Formula; Symmetry; Case; Functional; Migration energy ΔEm [eV]
cubic In3TlAs4; P-43m; indium vacancy (V_{In}) diffusion, ion charge: 3, path: the easiest; ML-HSE06 on a learned potential's paths; 1.57
HgCd2O3; C2/m; Cd migration by the interstitial mechanism, charge: 2, path: the easiest; ML-HSE06 on a learned potential's paths; 0.30
trigonal Cs2Ge4O7; P-3m1; cesium vacancy (V_{Cs}) diffusion, ion charge: 2, path: the easiest; ML-HSE06 on a learned potential's paths; 0.80
tetragonal Ga2O3 (gallium sesquioxide); P-421c; oxygen vacancy (V_{O}) diffusion, ion charge: -2, path: the easiest; ML-r²SCAN on a learned potential's paths; 1.15
monoclinic Sr2HfTiMoO9; Pm; strontium vacancy (V_{Sr}) diffusion, ion charge: 2, path: the easiest; ML-HSE06 on a learned potential's paths; 3.24
monoclinic Sr16Sn7TeO32; P2/m; tellurium vacancy (V_{Te}) diffusion, ion charge: 2, path: the easiest; ML-r²SCAN on a learned potential's paths; 2.98
KBF4; Pnma; K migration by the vacancy mechanism, charge: 1, path: the easiest; ML-r²SCAN on a learned potential's paths; 0.68
triclinic Sc2PoB2O9; P-1; boron hopping between interstitial positions, ion charge: 2, path: the easiest; ML-r²SCAN on a learned potential's paths; 1.29
rhombohedral Ba3SrSnO6; R-3c; tin vacancy (V_{Sn}) diffusion, ion charge: 2, path: the easiest; ML-r²SCAN on a learned potential's paths; 2.57
cubic Y3Ni2Rh15; Fm-3m; rhodium vacancy (V_{Rh}) diffusion, path: the easiest; ML-r²SCAN on a learned potential's paths; 1.54
triclinic BeV2O6; P-1; beryllium vacancy (Vac_{Be}) diffusion, ion charge: 2, path: the easiest; ML-r²SCAN on a learned potential's paths; 1.46
monoclinic Sr3Cr2O9; Pm; strontium vacancy (V_{Sr}) diffusion, ion charge: 2, path: the easiest; ML-r²SCAN on a learned potential's paths; 1.18